Mg7Cd3Zn2As8 (Pmm2, No. 25), (1 0 0) facet | ML-r²SCAN | E_vac − E_VBM 4.57 eV
VGaO2 (R-3m, No. 166) | ML-r²SCAN | mean linear CTE at 300 K 10.4 10⁻⁶/K
Heusler AlHfRu2, (1 1 0) facet | an ML model of the study of adsorption in HSE06+D4 (starting from r2SCAN's structures) | CO adsorption energy (HSE06+D4) -2.92 eV
In2SiTe4 (C2/m, No. 12) | ML-r²SCAN | formation energy -0.20 eV per atom
Rb3KFe2O8 (P-3m1) | ML-r2SCAN+U | m_e* 6.9 m_e
germanium/Al0.4375Ga0.5625As0.4375P0.5625, strained to GaAs0.125P0.875 (001) | ML-HSE06 + SOC (remark: this method failed a lab check) | VBO (Ge relative to Al0.4375Ga0.5625As0.4375P0.5625) 1.26 eV
Ba3Li2Au4 (C2/m, No. 12) | ML-r²SCAN | shear elastic modulus 13.1 GPa
monolayer α-In2Se3 (tetrahedral indium down)/hafnium(0001) interface | ML-r2SCAN+rVV10 with HSE06 band edges (remark: this method failed a lab check) | n-SBH 0.55 eV